Surrogate-model predictions

With surrogate r2SCAN+rVV10, we obtain for MgO(100) [Fm-3m] on an Ag2GeS3(110) [Cmc2_1] substrate an interfacial work of separation of 0.58 J m-2. Calculations on CuPd(110) on ZnWO4(010) (wolframite structure) with surrogate r2SCAN+rVV10 (remark: this method failed a lab check: a work of adhesion's change between two substrates) yield an interfacial work of separation of 0.92 J m-2. Calculations on TaC(100) [Fm-3m] on a PtSn2(110) [Fm-3m] substrate with surrogate r2SCAN+rVV10 yield an interfacial work of separation of 1.31 J m-2. With surrogate r2SCAN+rVV10, we obtain for ScPt3(111) [Pm-3m] on a ScAl3(111) [Pm-3m] substrate an interfacial work of separation of 4.33 J m-2. Calculations on Sn(100) [I4_1/amd] on a Sr3Sn2O7(100) [Cmcm] substrate with surrogate r2SCAN+rVV10 (remark: this method failed a lab check: work of separation) yield an interfacial work of separation of 0.67 J m-2. With surrogate r2SCAN+rVV10, we obtain for NdPt2(100) [Fd-3m] on a PbSe(100) [Fm-3m] substrate (remark: this method failed a lab check: work of separation) an interfacial work of separation of 1.54 J m-2. With surrogate r2SCAN+rVV10, we obtain for PdAs2(100) [Pa-3] on a LaOS(201) [Cmce] substrate (remark: this method failed a lab check: work of separation) an interfacial work of separation of 0.88 J m-2. With surrogate r2SCAN+rVV10, we obtain for P6222 TaGe2(0001) on P6/mmm BaAg5(0001) an interfacial work of separation of 2.03 J m-2. Calculations on Cu3Au(100) [Pm-3m] on a Pt(100) [Fm-3m] substrate with surrogate r2SCAN+rVV10 yield an interfacial work of separation of 4.31 J m-2. Calculations on Li(111) [Im-3m] on a MnSb(10-10) [P6_3/mmc] substrate with surrogate r2SCAN+rVV10 yield an interfacial work of separation of 1.96 J m-2. With surrogate r2SCAN+rVV10, we obtain for Ba2Nb5O9(001) [P4/mmm] on a FeAl3Si2(001) [Pbcn] substrate an interfacial work of separation of 2.01 J m-2. Calculations on Fm-3m Th(111) on Fm-3m ThO2(111) with surrogate r2SCAN+rVV10 (remark: this method failed a lab check: work of separation) yield an interfacial work of separation of 1.24 J m-2. Calculations on Fd-3m Bi2Ir2O7(100) on F-43m GaN(100) with surrogate r2SCAN+rVV10 (remark: this method failed a lab check: work of separation) yield an interfacial work of separation of 2.38 J m-2. Calculations on GaAs(110) [F-43m] on a CaSnO3(010) [Pnma] substrate with surrogate r2SCAN+rVV10 yield an interfacial work of separation of 0.92 J m-2. Calculations on CoPt(001) [P4/mmm] on a ZnSiAs2(110) [I-42d] substrate with surrogate r2SCAN+rVV10 (remark: this method failed a lab check: work of separation) yield an interfacial work of separation of 3.22 J m-2. Calculations on K3P(10-10) [P6_3/mmc] on an InGaO3(0001) [P6_3/mmc] substrate with surrogate r2SCAN+rVV10 yield an interfacial work of separation of 1.55 J m-2. With surrogate r2SCAN+rVV10, we obtain for SrZrO3(110) [Pm-3m] on a RbSmS2(10-14) [R-3m] substrate an interfacial work of separation of 0.9 J m-2. With surrogate r2SCAN+rVV10, we obtain for Sr(10-10) [P6_3/mmc] on a Pd(100) [Fm-3m] substrate an interfacial work of separation of 3 J m-2. Calculations on Th2N2Te(103) [I4/mmm] on a ZnTe(110) [F-43m] substrate with surrogate r2SCAN+rVV10 yield an interfacial work of separation of 0.67 J m-2. Calculations on KMgF3(100) [Pm-3m] on a CdF2(111) [Fm-3m] substrate with surrogate r2SCAN+rVV10 yield an interfacial work of separation of 0.53 J m-2. With surrogate r2SCAN+rVV10, we obtain for Pm-3m LaB6(111) on I-42d CuInSe2(103) (remark: this method failed a lab check: work of separation) an interfacial work of separation of 0.98 J m-2. Calculations on OsAl2(001) [I4/mmm] on a K2PdCl4(001) [P4/mmm] substrate with surrogate r2SCAN+rVV10 yield an interfacial work of separation of 1.8 J m-2. With surrogate r2SCAN+rVV10, we obtain for LuRh2(100) [Fd-3m] on a Cu2ZnSnS4(001) [I-4] substrate (remark: this method failed a lab check: work of separation) an interfacial work of separation of 2.98 J m-2. Calculations on WN(10-10) [P-6m2] on a Ga4GeO8(001) [C2/m] substrate with surrogate r2SCAN+rVV10 (remark: this method failed a lab check: work of separation) yield an interfacial work of separation of 0.95 J m-2. Calculations on RhSi(100) [P2_13] on a ZnGa2S4(100) [I-4] substrate with surrogate r2SCAN+rVV10 (remark: this method failed a lab check: work of separation) yield an interfacial work of separation of 0.7 J m-2. Calculations on PtIn2(111) [Fm-3m] on a CaSnF6(11-20) [R-3] substrate with surrogate r2SCAN+rVV10 (remark: this method failed a lab check: work of separation) yield an interfacial work of separation of 0.5 J m-2. With surrogate r2SCAN+rVV10, we obtain for Pt(111) [Fm-3m] on a LiC(011) [Immm] substrate (remark: this method failed a lab check: work of separation) an interfacial work of separation of 2.19 J m-2. Calculations on a Ce(001) coating on La2SiO5(−101) (X1 oxyorthosilicate structure) with surrogate r2SCAN+rVV10 (remark: this method failed a lab check: a work of adhesion's change between two substrates) yield an interfacial work of separation of 1.19 J m-2. With surrogate r2SCAN+rVV10, we obtain for ErSb(100) [Fm-3m] on a WS2(0001) [P6_3/mmc] substrate (remark: this method failed a lab check: work of separation) an interfacial work of separation of 0.41 J m-2. With surrogate r2SCAN+rVV10, we obtain for Mo2C(101) [Pbcn] on a Rh2P(111) [Fm-3m] substrate an interfacial work of separation of 3.7 J m-2. With surrogate r2SCAN+rVV10, we obtain for NiSi(001) [Pnma] on a TiO2(100) [P4_2/mnm] substrate (remark: this method failed a lab check: work of separation) an interfacial work of separation of 1.3 J m-2. Calculations on ThSe(100) [Fm-3m] on a BaF2(110) [Fm-3m] substrate with surrogate r2SCAN+rVV10 (remark: this method failed a lab check: work of separation) yield an interfacial work of separation of 0.8 J m-2.